Estimated by a model fitted to DFT

Compound  Symmetry  Case  Method  Result
silicon  -  extra H atom between lattice sites paired with an interstitial Cr atom at nearest-neighbour distance  ML-HSE06  reaction energy gain for Cr_i(+1) + H_i(-1) → Cr_i–H_i(0) 1.61 eV
monoclinic HfO2  P21/c  O interstitial beside interstitial Na  ML-predicted HSE06  defect-pair binding energy for Na_i(+1) + O_i(+1) → Na_i–O_i(+2) -0.04 eV
monoclinic ZrO2  -  vacancy left by a missing O atom with substitutional Cd on the Zr site as its nearest neighbour  ML-HSE06  binding energy for E_F pinned at mid-gap 1.67 eV
wurtzite GaN  -  B at a Ga site next to an extra, interstitial C atom  ML-estimated HSE06  binding energy of the complex formed via B_Ga(0) + C_i(+2) → B_Ga–C_i(+2) 2.25 eV
alpha-quartz GeO2  -  P_O-Ti_Ge pair  ML-HSE06  E_B (neutral) 0.11 eV
zinc-blende SiGe  -  N at an interstitial site and As at a site normally held by Si on neighbouring sites, an ordered alloy  estimated HSE06  energy released by the reaction As_Si(+1) + N_i(0) → As_Si–N_i(+1) 0.14 eV
wurtzite AlN  -  Ga at a site normally held by N with Zr occupying one Al site as its nearest neighbour  ML-HSE06  binding energy at E_F = mid-gap 0.67 eV
bulk hexagonal BN  -  Li_B substitutional defect and one Zr atom in place of a host B atom on neighbouring sites  ML-predicted HSE06  binding energy (positive if they attract) (Li_B(-2) + Zr_B(+1) → Li_B–Zr_B(-1)) 2.54 eV
3C-SiC  -  Au_Si substitution next to P substituting for Si  ML-HSE06  binding energy (attraction positive) for Au_Si(-1) + P_Si(+1) → Au_Si–P_Si(0) 0.68 eV
zinc-blende InP  F-43m  complex of Ag substituting for In and Na on the In site  ML-predicted HSE06  pair binding energy at total charge 0 0.72 eV
rhombohedral LaAlO3  -  Ca_Al substitution next to Ti substituting for Al  surrogate HSE06  complex binding energy with E_F at mid-gap 0.25 eV
hexagonal La2O3  -  arsenic on the lanthanum site next to boron at a lanthanum site  estimated HSE06  binding energy, neutral complex from neutral partners 0.74 eV
zinc-blende ZnSe  F-43m  nearest-neighbour configuration of the Mo-on-Zn substitution and substitutional Si on the Se site  ML-predicted HSE06  neutral complex dissociation energy 1.95 eV
Hf0.5Zr0.5O2 in hafnia's polar orthorhombic form, with Hf and Zr in alternate (001) planes  -  La substituting for Zr paired with a Zn atom occupying a Zr site  ML-predicted HSE06  association energy for La_Zr(-1) + Zn_Zr(0) → La_Zr–Zn_Zr(-1) 0.93 eV
β-Si3N4  -  Sn on Si's site next to Sn on Si's site  estimated HSE06  binding energy (positive if they attract) (Sn_Si(0) + Sn_Si(0) → Sn_Si–Sn_Si(0)) -0.18 eV
theta-Al2O3  -  Li_Al-Fe_i complex  estimated HSE06  binding energy of the +2 complex 2.89 eV